Surrogate-model predictions for materials that may not exist (not calculations).

Compound; Space group; Method; Im(ε) at 633 nm
Al2FeSi2Ru; P4/mmm; ML-r²SCAN; 14.5
Sc3YS; Pm-3m; ML-r2SCAN+rVV10; 15.0
Cu6RhBi2; P-62m; ML-r²SCAN; 21.9
Sc2ZnGe2; C2/m; ML-r²SCAN; 19.9
Al4GaSb2Pd4; P-6m2; ML-r²SCAN; 19.8
Sr3Ru7; Cmmm; ML-r²SCAN; 23.1
LaNiCuSb2; I4/mmm; ML-r²SCAN; 17.7
Rh3AuSn2; P4mm; ML-r²SCAN; 18.1